Neural-network predictions for materials that may not exist:

| Compound | Space group | System | Method | Result |
|---|---|---|---|---|
| rhombohedral AlRhO₃(101̄4) | R3̄c | - | ML-DFT-r2SCAN | E_vac − E_VBM 5.74 eV |
| monoclinic divanadium trisulfate | C2/c | neutral vacant vanadium site (Va_V), vanadium chemical potential at its upper limit | ML-DFT-r2SCAN | formation enthalpy 9.06 eV |